Estimates, from a fitted model

# ML-estimated band gap [eV]
SnPb2Se2.8S0.2: 0.15
Li2ZrF2(SeO3)2: 4.83
Cs3.6Rb0.4SnMn3I12: 2.42
Cs3Bi0.79Sb1.21Br9: 2.39
Na2ZnSnS4: 2.59
Tm0.4Gd1.6GeBr2: 0.45
Tb0.2Er1.8S3 (space group Ia-3, no. 206): 2.63
In2Mo3H2Te1.98Se0.02O17: 3.55